Machine-learning estimates for known or invented materials (not calculations).

Task: estimate the ML-r2SCAN+D3 result for amorphous As₆₅Si₈Te₂₇ (remark: a learned potential made the glass).
Answer: energy of formation 0.09 eV per atom

Task: estimate the ML-DFT (r2SCAN) result for amorphous Al63La22Ta11Si4 oxide (remark: a learned potential made the glass).
Answer: energy of formation -3.27 eV per atom

Task: estimate the ML-r2SCAN+D3 result for amorphous Ge₄₉Se₂₁Te₅Y₂₅ (remark: a learned potential made the glass).
Answer: energy of formation -0.83 eV per atom

Q: What does ML-r2SCAN+D3 give for amorphous As₁₇Se₅₀Si₉Te₂₄ (remark: a learned potential made the glass)?
A: The energy of formation is -0.07 eV per atom.

Q: What does ML-r2SCAN+D3 give for amorphous Bi₄₄Ga₄Ge₈S₄₄ (remark: a learned potential made the glass)?
A: The energy of formation is -0.31 eV per atom.

Task: estimate the ML-DFT (r2SCAN) result for amorphous Y₀.₆₈Si₀.₂La₀.₁₂OxNy (N/(N+O) = 0.22) (remark: a learned potential made the glass).
Answer: energy of formation -3.07 eV per atom

Q: What does ML-DFT (r2SCAN) give for amorphous Ta55S45 oxide (remark: a learned potential made the glass)?
A: The energy of formation is -2.52 eV per atom.

Q: What does ML-r2SCAN+D3 give for amorphous As₃₉Ge₃₉Te₁₀Zr₁₂ (remark: a learned potential made the glass)?
A: The energy of formation is -0.24 eV per atom.

Task: estimate the ML-DFT (r2SCAN) result for amorphous Si₀.₇₅Al₀.₁₇Sr₀.₀₈OxNy (N/(N+O) = 0.24) (remark: a learned potential made the glass).
Answer: energy of formation -2.47 eV per atom

Task: estimate the ML-r2SCAN+D3 result for amorphous As₂₆Ga₈Se₆₆ (remark: a learned potential made the glass).
Answer: energy of formation -0.11 eV per atom

Q: What does ML-DFT (r2SCAN) give for amorphous Si₀.₉Mg₀.₁OxNy (N/(N+O) = 0.2) (remark: a learned potential made the glass)?
A: The energy of formation is -2.47 eV per atom.

Task: estimate the ML-r2SCAN+D3 result for amorphous Ga₂₀Ge₂₈S₃₂Te₂₀ (remark: a learned potential made the glass).
Answer: energy of formation -0.27 eV per atom

Task: estimate the ML-DFT (r2SCAN) result for amorphous Al₀.₈₄Sr₀.₁₆O₁.₄₂ (remark: a learned potential made the glass).
Answer: energy of formation -3.17 eV per atom

Task: estimate the ML-r2SCAN+D3 result for amorphous Si₃₄Te₆₆ (remark: a learned potential made the glass).
Answer: energy of formation 0.01 eV per atom

Task: estimate the ML-DFT (r2SCAN) result for amorphous Al₀.₄₈Si₀.₃₉Y₀.₁₃OxNy (N/(N+O) = 0.2) (remark: a learned potential made the glass).
Answer: energy of formation -2.71 eV per atom

Q: What does ML-DFT (r2SCAN) give for amorphous Al₂O₃-Sc₂O₃-TiO₂ (29.1 mol% TiO₂ and 18.8 mol% Sc₂O₃, balance Al₂O₃) (remark: a learned potential made the glass)?
A: The energy of formation is -3.23 eV per atom.